Please note that all values here are machine-learned estimates of the indicated method's results, not actual calculations or measurements. Some random noise has been added.

If you need the relaxed separation energy per unit area for Mo2C(111) (ζ-Fe2N structure) covered first with 0.34 ML of C and then with TiN(001) (remark: this method has passed no lab check, and failed one on pairs that react), surrogate r2SCAN+rVV10 gives 2.04 J/m².
If surrogate HSE06 is used for a vacancy whose nearest neighbours include one Zn and two Be in Ge, the resulting total neutral-cluster binding energy is 2.0 eV.
Our surrogate r2SCAN estimate of the interface segregation energy (lowest-energy interface site minus semiconductor bulk site) for one S atom in an interstitial position at the boundary between Si(001) and a film of Sc3Si5 (remark: an idealized interface) is -1.9 eV.
If you need the interface segregation energy (lowest-energy interface site minus semiconductor bulk site) for Be on a host lattice site sitting between the ZrGe film and the Si(111) surface (remark: an idealized interface), surrogate r2SCAN gives about -2.5 eV.
For interstitial Au paired with one Ag atom in an interstitial position at nearest-neighbour distance in wurtzite AlN, surrogate HSE06 gives the defect-pair binding energy (all species neutral, positive for attraction) as 3.4 eV.
[surrogate HSE06] The incremental binding energy (separate cluster and interstitial minus the combined complex, all neutral) for Ru at an interstitial site added to the vacancy-centred InV cluster in Si (Fd-3m) is about 2.91 eV.
Within the surrogate r2SCAN approximation, the interface segregation energy for a single Mn interstitial at the boundary between Si(001) and a film of HfMo2 (remark: an idealized interface) takes the value -2.38 eV.
